Ag₇F₁₂Mn [Ima2] | ML-r²SCAN+U | vF,rms 0.775 ×10⁵ m/s
Mg₂OSe [Pmmn] | ML-r²SCAN | vibrational free energy at 50 K 51.5 meV/atom
Nb₂Tc₅Ti₃ [I4/m] | ML-r²SCAN | Fermi-level density of states 0.523 per eV per atom
F₄H₄N₂O₄S₈ [Cc] | ML-r²SCAN+SOC | r2SCAN-calculated gap including spin-orbit effects 2.91 eV